Estimated by a model fitted to DFT

I4/mmm TiGa3(112) on P63/mmc Tb(0001) by ML-estimated r²SCAN+rVV10 => work of separation 2.84 J/m²